FeSO3F [P21/c, no. 14]
functional: ML-r2SCAN+U and HSE06
maximum polar LO phonon wavenumber: 1157 cm-1

Rb2TeBr6 [P4/mnc]
functional: ML-r2SCAN+rVV10 and r2SCAN
maximum polar LO phonon wavenumber: 222 cm-1

HfMgF6 [C2/m, no. 12]
functional: ML-r2SCAN and HSE06
maximum polar LO phonon wavenumber: 677 cm-1

Sn2NbIn3Ca3O14 [P321, no. 150]
functional: ML-r²SCAN
maximum polar LO phonon wavenumber: 745 cm-1

OGeSe [Pm]
functional: ML-r2SCAN+rVV10 and r2SCAN
maximum polar LO phonon wavenumber: 901 cm-1

YCuNiS4 [P-1]
functional: ML-r2SCAN+rVV10 and r2SCAN
maximum polar LO phonon wavenumber: 421 cm-1

Co2TiPo3F2 [Pnma, no. 62]
functional: ML-r2SCAN+U and HSE06
maximum polar LO phonon wavenumber: 430 cm-1

Y3O2F4 [P42/mnm]
functional: ML-r2SCAN+U and HSE06
maximum polar LO phonon wavenumber: 607 cm-1

CdGe5Mo2O12 [P312, no. 149]
functional: ML-r2SCAN+U and HSE06
maximum polar LO phonon wavenumber: 837 cm-1

ZnSrCl4 [Pnna, no. 52]
functional: ML-r2SCAN+rVV10 and r2SCAN
maximum polar LO phonon wavenumber: 323 cm-1

SnLiAsO4 [Pnma, no. 62]
functional: ML-r2SCAN+U and HSE06
maximum polar LO phonon wavenumber: 887 cm-1

Nb2CaF12 [P-1, no. 2]
functional: ML-r2SCAN+rVV10 and HSE06
maximum polar LO phonon wavenumber: 745 cm-1

Na2MoO6Se [P213, no. 198]
functional: ML-r²SCAN
maximum polar LO phonon wavenumber: 932 cm-1

NiSe2O6 [P21/c, no. 14]
functional: ML-r2SCAN+U and HSE06
maximum polar LO phonon wavenumber: 835 cm-1

TaNaTe2 [P63/mmc, no. 194]
functional: ML-r²SCAN
maximum polar LO phonon wavenumber: 213 cm-1

HfLa3Ca3B3S14 [C2/m, no. 12]
functional: ML-r2SCAN and r2SCAN+rVV10
maximum polar LO phonon wavenumber: 832 cm-1

Ir5Sn5Nb3Y2 [P-1, no. 2]
functional: ML-r²SCAN
maximum polar LO phonon wavenumber: 264 cm-1

BiCaBSe4 [C2/m, no. 12]
functional: ML-r2SCAN+rVV10 and r2SCAN
maximum polar LO phonon wavenumber: 821 cm-1

Mn4P6ON12 [I-43m, no. 217]
functional: ML-r2SCAN and HSE06
maximum polar LO phonon wavenumber: 1193 cm-1

Sr2BaS3 [P-3m1]
functional: ML-r2SCAN+rVV10 and r2SCAN
maximum polar LO phonon wavenumber: 284 cm-1

Al2CuAgSe4 [I-4, no. 82]
functional: ML-r2SCAN+rVV10 and r2SCAN
maximum polar LO phonon wavenumber: 389 cm-1

Al4LaCa3O10 [Pca21, no. 29]
functional: ML-r²SCAN
maximum polar LO phonon wavenumber: 898 cm-1

CdMg3Te4 [P-43m, no. 215]
functional: ML-r2SCAN+rVV10 and r2SCAN
maximum polar LO phonon wavenumber: 285 cm-1

CaPr3Ti4O12 [Pm]
functional: ML-PBEsol+U
maximum polar LO phonon wavenumber: 698 cm-1

Fe6MnCa4O14 [I-42d, no. 122]
functional: ML-r2SCAN+U and HSE06
maximum polar LO phonon wavenumber: 709 cm-1

Al4CdAs4O [R3m, no. 160]
functional: ML-r²SCAN
maximum polar LO phonon wavenumber: 640 cm-1

ZrCoF6 [P-1, no. 2]
functional: ML-r2SCAN+U and HSE06
maximum polar LO phonon wavenumber: 656 cm-1

MgAgTlF6 [P42nm, no. 102]
functional: ML-r²SCAN
maximum polar LO phonon wavenumber: 536 cm-1

AgVF6 [P-1]
functional: ML-r2SCAN and HSE06
maximum polar LO phonon wavenumber: 781 cm-1

Ag3NbSe3S [R3m]
functional: ML-r2SCAN+rVV10 and r2SCAN
maximum polar LO phonon wavenumber: 385 cm-1

CuC6O2Au4SCl [Ima2, no. 46]
functional: ML-r2SCAN and r2SCAN+rVV10
maximum polar LO phonon wavenumber: 2085 cm-1

PbMnZrSeF12 [Pca21, no. 29]
functional: ML-r2SCAN+U and HSE06
maximum polar LO phonon wavenumber: 685 cm-1